Calculated results with some random noise added

cubic zirconium nitride ZrN (Fm-3m, #225), migration of the oxygen interstitial, rock-salt
functional: approximate r²SCAN
migration barrier (in all three dimensions): 2.3 eV

cubic zinc telluride ZnTe (F-43m, #216), migration of the silver interstitial, zinc-blende, +1 charge state
functional: approximate r²SCAN
migration barrier (in all three dimensions): 0.21 eV

rhombohedral YOF (R-3m, #166), migration of the tin interstitial, rhombohedral, +4 charge state
functional: approximate r²SCAN
remark: The r2SCAN search in the smaller supercell gave a path whose top lies 0.7 eV above this path's highest saddle in that same cell; In r2SCAN a form with the displaced host atom further from the guest, or the host further rearranged, lies up to 0.1 eV below the lowest compact form; In r2SCAN the search met a form with two or more host atoms on other elements' sites, 3.7 eV under the path's top; The r2SCAN search in 96 sites also met a path whose top is at only about 2.3 eV; The lowest form's or the saddle's largest moves, in the smaller cell and then in HSE06, add up to over 0.8 Å, so HSE06's value is less sure
migration barrier (within the (0 0 1) plane): 3.37 eV

tetragonal tin oxide SnO (P4/nmm, #129), migration of the tungsten interstitial, tetragonal, +3 charge state, unpaired electrons: 1
functional: approximate HSE
remark: r2SCAN's barrier changed by +0.41 eV from the smaller supercell to the larger, so it may not be converged in the cell's size
migration barrier (within the (0 0 1) plane): 2.17 eV

rhombohedral lanthanum aluminum oxide LaAlO3 (R-3c, #167), migration of the iron interstitial, rhombohedral, neutral
functional: approximate HSE
remark: At the highest saddle the closed shell isn't the lowest electronic state; If the spin changes on the way, to 2 unpaired electrons, the barrier in r2SCAN could be as low as 1.96 eV; If the spin changes on the way, to 2 unpaired electrons, the barrier in HSE06 could be as low as 1.80 eV
migration barrier (in all three dimensions): 1.85 eV

hexagonal tungsten selenide WSe2 (P63/mmc, #194), migration of the boron interstitial, bulk 2H, +1 charge state
functional: approximate r²SCAN
migration barrier (within the (0 0 1) plane): 0.82 eV

HfO2 (Pca21), W migration by the vacancy mechanism, polar orthorhombic, on Hf's site, paired with a vacancy of Hf, charge -2
functional: approximate r²SCAN
migration barrier (along [1 0 0]): 2.63 eV

Si (Fd-3m), Zr migration by the interstitial mechanism, diamond-cubic, charge 0, unpaired electrons: 2
functional: approximate HSE
remark: At the lowest form or the saddle a carrier is only weakly bound, and spreads over much of the supercell
migration barrier (in all three dimensions): 1.96 eV

TiO2 (P42/mnm), Ga migration by the interstitial mechanism, rutile, charge +3
functional: approximate HSE
migration barrier (along [0 0 1]): 0.07 eV

orthorhombic titanium silicide TiSi2 (Fddd, #70), vacancy-mediated germanium diffusion on the silicon sublattice, C54
functional: approximate r²SCAN
migration barrier (along [3 -1 0]): 0.9 eV

cubic BN (F-43m, #216), migration of the oxygen interstitial, zinc-blende, neutral
functional: approximate r²SCAN
migration barrier (in all three dimensions): 2.27 eV

Si3N4 (P63/m), Al migration by the interstitial mechanism, β-phase, charge +1
functional: approximate HSE
migration barrier (along [0 0 1]): 0.27 eV

cubic gallium arsenide GaAs (F-43m, #216), migration of the gold interstitial, zinc-blende, +1 charge state
functional: approximate r²SCAN
migration barrier (in all three dimensions): 0.77 eV

GeO2 (P42/mnm), Si migration by the interstitial mechanism, rutile, charge +4
functional: approximate r²SCAN
migration barrier (along [0 0 1]): 0.75 eV

rhombohedral lithium tantalum oxide LiTaO3 (R3c, #161), migration of the titanium interstitial, rhombohedral, +4 charge state
functional: approximate r²SCAN
migration barrier (in all three dimensions): 3.98 eV

BAs (F-43m), S migration by the vacancy mechanism, zinc-blende, on As's site, paired with a vacancy of As, charge 0
functional: approximate r²SCAN
remark: In r2SCAN the search met a form with two or more host atoms on other elements' sites, 4.0 eV under the path's top; The program warned of excitonic_instability at the lowest form or on the highest hop, so an electronic state may not be the lowest; At the highest saddle the closed shell isn't the lowest electronic state
migration barrier (in all three dimensions): 6.49 eV